Estimates, from a fitted model

Columns: ML-estimated ΔH_f [eV/atom]; ML-estimated heat conductivity [W m⁻¹ K⁻¹]; ML-estimated atomic volume [Å³]; ML-estimated Debye temperature [K]
Mg5N3 -0.93, 11.5, 12.30, 741
GaO₂F -1.86, 6.6, 10.96, 499
Y₁₂AlSe₆N₃O₉ -3.06, 3.41, 17.28, 374
Hf₂P -1.11, 14.9, 18.13, 309
HgH₂SO₅ -1.13, 1.29, 11.21, 238
ZrPCl (R3̄m, #166) -1.70, 5.5, 23.0, 274
LiTiTaO₅ -3.05, 3.07, 12.09, 475
Ca₂AlC -0.30, 6.1, 22.2, 419
Cs₂RbWCl₆ -1.82, 0.65, 32.0, 143
KAs2 -0.41, 1.18, 30.8, 185
BaCeS₃ -2.29, 1.43, 27.6, 248
MnPb 0.04, 8.0, 21.3, 183
BrN₆ 0.64, 1.88, 16.84, 178
ClH₂KO -1.50, 1.43, 16.40, 266
Ga₀.₂₅Mn₅.₇₅N₅.₄ -0.43, 18.7, 9.60, 590
Li17Ge4 (F-43m) -0.33, 3.20, 16.01, 408
AsOs₂ 0.05, 10.7, 14.77, 330
Cs₂Au₄O₇ -0.66, 2.70, 18.52, 176
SrFeS₂ -1.46, 2.12, 22.4, 285
Eu₃I₈ -1.60, 0.86, 40.2, 118
NP -0.02, 48.0, 13.00, 528
FeSb₂MoO₇ -1.65, 1.89, 14.58, 291
Hf3W2S2Cl20 -1.45, 0.99, 27.5, 148
MnGa₃ -0.17, 14.9, 15.69, 357
Ta₀.₀₁₇₂Co₀.₈₄₂₈Te -0.19, 5.9, 19.74, 231
Sr₆Na₂₃ 0.00, 49.2, 44.2, 147
YbTi₄Si₂Pd₂ -0.74, 4.87, 16.53, 361
Sc₂P₃N₇ -1.19, 11.5, 10.33, 780
Co1.61Fe1.39O4 -1.56, 9.4, 10.11, 523
BaP -1.18, 1.77, 33.2, 223
Eu3Al4Rh3S15 -1.34, 1.82, 19.90, 311
Li2As2O4 -1.82, 3.17, 13.15, 340